Estimates from a network trained on simulations for possibly hypothetical materials.

- Rh (100) [Fm-3m] on top of WSi2 (001) [I4/mmm]: ML-r2SCAN+rVV10 (remark: this method failed a lab check) work of interfacial separation 5.77 J m-2
- CsAuCl3 (001) [I4/mmm] on top of TiC (100) [Fm-3m], lattice match 2: ML-r2SCAN+rVV10 (remark: this method failed a lab check) work of interfacial separation 0.33 J m-2
- Pnma LaScO3(001) on P63/mmc V2AlC(0001): ML-r2SCAN+rVV10 (remark: this method failed a lab check) work of interfacial separation 2.70 J m-2
- Fm-3m NiSi2(111) on I-42d CuGaSe2(110): ML-r2SCAN+rVV10 (remark: this method failed a lab check) work of interfacial separation 1.03 J m-2
- BaF2 (111) [Fm-3m] on top of VP (10-10) [P63/mmc]: ML-r2SCAN+rVV10 (remark: this method failed a lab check) work of interfacial separation 0.59 J m-2
- Al (100) [Fm-3m] on top of MgCN2 (01-12) [R-3m]: ML-r2SCAN+rVV10 (remark: this method failed a lab check) work of interfacial separation 0.41 J m-2
- Ge (110) [Fd-3m] on top of MgMoO4 (110) [C2/m]: ML-r2SCAN+rVV10 (remark: this method failed a lab check) work of interfacial separation 0.42 J m-2
- F-43m BeTe(110) on Fm-3m Ag(111): ML-r2SCAN+rVV10 (remark: this method failed a lab check) work of interfacial separation 0.87 J m-2
- AlP (110) [F-43m] on top of Sr3As4 (010) [Fdd2], lattice match 2: ML-r2SCAN+rVV10 (remark: this method failed a lab check) work of interfacial separation 0.76 J m-2
- Ca4As2O (001) [I4/mmm] on top of Cu2MgSiSe4 (010) [Pmn21]: ML-r2SCAN+rVV10 (remark: this method failed a lab check) work of interfacial separation 0.69 J m-2
- MgB2 (10-11) [P6/mmm] on top of LaBi (100) [Fm-3m]: ML-r2SCAN+rVV10 (remark: this method failed a lab check) work of interfacial separation 1.26 J m-2
- Mg2Si (111) [Fm-3m] on top of CaMoO4 (112) [I41/a]: ML-r2SCAN+rVV10 (remark: this method failed a lab check) work of interfacial separation 0.82 J m-2